Surrogate-model predictions

Task: estimate the ML-predicted r2SCAN+rVV10 result for the Pt5Se4(001)/CoSb3(110) interface (remark: this method failed a lab check: work of separation).
Answer: W_sep 1.49 J/m²

Task: estimate the ML-predicted r2SCAN+rVV10 result for the Ti3B4(001)/TaAs(001) interface.
Answer: W_sep 3.68 J/m²

Q: What does ML-predicted r2SCAN+rVV10 give for Fm-3m Pt(111) on P212121 Ag2GeO3(001) (remark: this method failed a lab check: work of separation)?
A: The W_sep is 2.05 J/m².

Task: estimate the ML-predicted r2SCAN+rVV10 result for the HfH2(112)/WN(0001) interface.
Answer: W_sep 4.32 J/m²

Q: What does ML-predicted r2SCAN+rVV10 give for the Nd(0001)/CuInS2(101) interface (remark: this method failed a lab check: work of separation)?
A: The W_sep is 2.36 J/m².

Q: What does ML-predicted r2SCAN+rVV10 give for Tl(0001) on CeO2(111) (fluorite structure) (remark: this method failed a lab check: a work of adhesion's change between two substrates)?
A: The W_sep is 0.7 J/m².

Q: What does ML-predicted r2SCAN+rVV10 give for the hexagonal CdS(10-10)/SrSi6N8(010) interface?
A: The W_sep is 0.81 J/m².

Q: What does ML-predicted r2SCAN+rVV10 give for the LiPb(11-20)/K2Te(111) interface (remark: this method failed a lab check: work of separation)?
A: The W_sep is 0.36 J/m².